Output of a DFT surrogate for known or invented materials (not first-principles results)

We ran ML-r2SCAN+rVV10 on Ba₄SbS₂ (#63) and found that its resistivity times mean free path is 584 ×10⁻¹⁶ Ω m².